Compound & Symmetry & System & Functional & Remark & E(+/0) - E_VBM [eV] \\
\hline
K1 Mg1 Sb1 & P4/nmm & point defect Mg_i & ML-r²SCAN+rVV10 with HSE06 band edges & further charges may be stable & 1.47 \\
As1 S3 Tl3 & R3m & point defect v_S & ML-DD-RSH-CAM & further charges may be stable & 0.99 \\
Ba2 Bi1 Mg1 Sb1 & Cmc21 & point defect Ca_Ba & ML-r²SCAN+rVV10 with HSE06 band edges & further charges may be stable & 0.01 \\
BaAgSb & P63/mmc & O on Sb's site & ML-r²SCAN+rVV10 with HSE06 band edges & further charges may be stable & 0.06 \\
Ag2CdSiSe2S2 & Fmm2 & Se vacancy & ML-DD-RSH-CAM & further charges may be stable & 0.74 \\
lithium peroxide & P63/mmc & point defect H_O & ML-r²SCAN with HSE06 band edges & further charges may be stable & 0.66 \\
indium tantalate & P21/c & point defect Mg_In & ML-DD-RSH-CAM & further charges may be stable & 1.09 \\
Ca5 Mn1 O6 & C2/m & point defect v_Mn & ML-DD-RSH-CAM & further charges may be stable & 1.25 \\
Al2 B2 Ca1 O7 & R-3c & point defect Si_B & ML-r²SCAN with HSE06 band edges & further charges may be stable & 3.25 \\
cadmium sulphide & P63mc & point defect N_S & ML-HSE06 hybrid DFT & further charges may be stable & 0.42 \\
Al3 Ga1 P4 & P-43m & point defect Ce_Ga & ML-r²SCAN with HSE06 band edges & further charges may be stable & 0.64 \\
Ca2VN3 & Cmc21 & N vacancy & ML-HSE06 hybrid DFT & further charges may be stable & 2.18 \\
SrHfN2 & P4/nmm & N vacancy & ML-DD-RSH-CAM & further charges may be stable & 2.84 \\
Ca4 O8 Rh1 Ta1 & Cmmm & point defect La_Ca & ML-DD-RSH-CAM & further charges may be stable & 3.83 \\
Se4 Te2 W3 & P-6m2 & point defect F_Te & ML-r²SCAN+rVV10 with HSE06 band edges & further charges may be stable & 0.99 \\
Ca3 O9 Se2 & P63/mmc & point defect Sb_Se & ML-HSE06 hybrid DFT & further charges may be stable & 0.46 \\